Surrogate-model predictions

* bixbyite In2O3 (space group Ia-3), C on In's site next to interstitial Mn: ML-estimated HSE06 binding energy of the complex ((C_In-Mnᵢ)••••• from C_In• + Mnᵢ••••, isolated defects minus complex) 0.54 eV